Output of a DFT surrogate

Cu7Zn2Al2 in Imm2 by ML-r²SCAN → formation energy -0.11 eV/atom
BaNiS2 in Cmcm by ML-r²SCAN → formation energy -1.43 eV/atom
Sc6C2O3N in R3m by ML-r²SCAN → formation energy -2.37 eV/atom
Mg3Cu3Sb in R-3m by ML-r²SCAN → formation energy -0.12 eV/atom
Ba4YBi2TaO12 in R3 by ML-r²SCAN → formation energy -2.71 eV/atom
BaTa2Te4 in P21/c by ML-r²SCAN+rVV10 → formation energy -0.83 eV/atom
La3PdN in Pnma by ML-HSE → formation energy -0.92 eV/atom
HgCdSnSe4 in I-4 by ML-r²SCAN+rVV10 → formation energy -0.45 eV/atom